Estimated by a model fitted to DFT

crystal	system	theory	pairing energy (B_Hf (q = -1) + V_Hf (q = 0) -> (B_Hf–V_Hf) (q = -1), energy released on pairing) [eV]
monoclinic HfO2	complex formed by substitutional B on the Hf site and a Hf vacancy (B_Hf–V_Hf)	surrogate HSE06	1.05